All results below come from a machine-learned surrogate that estimates what the named method would give; none is a calculation or measurement. Some random noise has been added.

For the Bi(0001)/bixbyite-structured In₂O₃(110) interface after the addition of 2.1e14 atoms/cm² of C (remark: not checked against measurements), the relaxed work of separation expected from ML-r2SCAN is 0.2 J/m2.
Within the ML-HSE06 approximation, the association energy (positive = bound) for neutral defects for the Mn_i-Ta_i complex in zinc-blende GeSi (an ordered alloy) takes the value about 1.2 eV.
ML-r2SCAN+rVV10 puts the relaxed separation work (lower of the values for leaving the impurity on the film or on the substrate) for the Ru(0001)/MoN(10-10) stack with Mg at a coverage of 3/4 ML between the layers (remark: this method has passed no lab check, and failed one on pairs that react) at 3.3 J/m2.
For the binding energy (positive if they attract) (between neutral defects) of the hydrogen-iron pair (H$_{N}$–Fe$_{Si}$) in beta-silicon nitride, ML-HSE06 yields about 2.8 eV.
[ML-HSE06] The binding energy of the complex for neutral defects (isolated defects minus complex) for a complex of a missing W atom and a Zn-on-W substitution in tungstenite (tungsten disulfide) (P6₃/mmc) is 0.0 eV.
For the pairing energy for neutral pair from neutral constituents (isolated defects minus complex) for P on B's site next to interstitial Cr in h-BN (P63/mmc), the ML-HSE06 value is 2.4 eV.
ML-r2SCAN puts the relaxed separation energy per unit area for Ti-terminated Ti₂SC(0001) coated with Ag(111), with 9.7 atoms/nm² of N at the boundary (remark: not checked against measurements) at 0.9 J/m2.
Next is the S-Ag pair (S(Te)–Ag(i)) in zinc telluride, where ML-HSE06 puts the binding energy (positive if they attract) (between neutral defects) at 0.2 eV.
